Values estimated by a neural network for materials that may not exist (not calculations):

When monoclinic Bi2Se3O10(100) covered by tetragonal SrGa4(103) is calculated with ML-r2SCAN+rVV10 (remark: this method failed a lab check), the work of separation is 1.06 J/m². We ran ML-r2SCAN+rVV10 on chalcopyrite silver aluminum telluride (103) covered by cubic scandium monosulfide (100), fit 4 (remark: this method failed a lab check) and found that its work of separation is 0.70 J/m². We ran ML-r2SCAN+rVV10 on trigonal CaZn2As2(0001) covered by tetragonal boron phosphate (100) (remark: this method failed a lab check) and found that its work of separation is 0.19 J/m². We ran ML-r2SCAN+rVV10 on I-4 Cu2ZnSnS4(001) on R-3 CrCl3(0001) (remark: this method failed a lab check) and found that its work of separation is 0.33 J/m². When bixbyite gadolinium oxide (110) covered by orthorhombic ruthenium diantimonide (101) is calculated with ML-r2SCAN+rVV10 (remark: this method failed a lab check), the work of separation is 0.99 J/m². We ran ML-r2SCAN+rVV10 on hexagonal tungsten mononitride (10-10) covered by B1 cadmium oxide (100) (remark: this method failed a lab check) and found that its work of separation is 1.48 J/m². When cubic gallium nitride (110) covered by spinel zinc chromite (110) is calculated with ML-r2SCAN+rVV10 (remark: this method failed a lab check), the work of separation is 2.22 J/m². When orthorhombic Te2SO7(010) covered by zircon-type hafnium silicate (100) is calculated with ML-r2SCAN+rVV10 (remark: this method failed a lab check), the work of separation is 0.40 J/m². We ran ML-r2SCAN+rVV10 on trigonal praseodymium oxysulfide (0001) covered by hexagonal beryllium oxide (0001)A (remark: this method failed a lab check) and found that its work of separation is 1.98 J/m². When rhombohedral scandium chloride (0001) covered by cubic lanthanum aluminate (100) is calculated with ML-r2SCAN+rVV10 (remark: this method failed a lab check), the work of separation is 0.35 J/m². When orthorhombic Cu3AsS4(010) covered by cubic AuZn(100) is calculated with ML-r2SCAN+rVV10 (remark: this method failed a lab check), the work of separation is 1.60 J/m². We ran ML-r2SCAN+rVV10 on B1 holmium monosulfide (100) covered by hexagonal rhenium(10-10) (remark: this method failed a lab check) and found that its work of separation is 2.49 J/m². When half-Heusler ZrCoBi(100) covered by silica(001) [P4_12_12] is calculated with ML-r2SCAN+rVV10 (remark: this method failed a lab check), the work of separation is 2.05 J/m². We ran ML-r2SCAN+rVV10 on monoclinic tantalum ditelluride (20-1) covered by monoclinic niobium diarsenide (001) (remark: this method failed a lab check) and found that its work of separation is 1.33 J/m². When rhombohedral rhodium trifluoride (01-12) covered by body-centered cubic tantalum(110) is calculated with ML-r2SCAN+rVV10 (remark: this method failed a lab check), the work of separation is 4.35 J/m². When I-4 Ni3P(110) on Pm-3m SrTiO3(100), fit 3 is calculated with ML-r2SCAN+rVV10 (remark: this method failed a lab check), the work of separation is 1.40 J/m². We ran ML-r2SCAN+rVV10 on chalcopyrite magnesium germanium phosphide (001) covered by tetragonal ditantalum silicide (101) (remark: this method failed a lab check) and found that its work of separation is 2.99 J/m². When cubic Ni3Ge(111) covered by corundum-type chromia(0001) is calculated with ML-r2SCAN+rVV10 (remark: this method failed a lab check), the work of separation is 1.87 J/m². When tetragonal copper gallium sulfide (101) covered by orthorhombic nickel germanide (101) is calculated with ML-r2SCAN+rVV10 (remark: this method failed a lab check), the work of separation is 1.35 J/m². When rhombohedral lanthanum aluminate (11-20) covered by hexagonal zirconium(0001) is calculated with ML-r2SCAN+rVV10 (remark: this method failed a lab check), the work of separation is 2.16 J/m². We ran ML-r2SCAN+rVV10 on trigonal Ge2As2Te5(0001) covered by monoclinic XeF3(10-1) (remark: this method failed a lab check) and found that its work of separation is 0.28 J/m². When P4/mmm Ba2Nb5O9(001) on Pm-3m SrTiO3(100) is calculated with ML-r2SCAN+rVV10 (remark: this method failed a lab check), the work of separation is 2.52 J/m². When P21/m Y2S3(10-1) on Pmmn CuTe(001) is calculated with ML-r2SCAN+rVV10 (remark: this method failed a lab check), the work of separation is 0.32 J/m². We ran ML-r2SCAN+rVV10 on rhombohedral antimony telluride (0001) covered by trigonal Ge2As2Te5(0001) (remark: this method failed a lab check) and found that its work of separation is 0.33 J/m².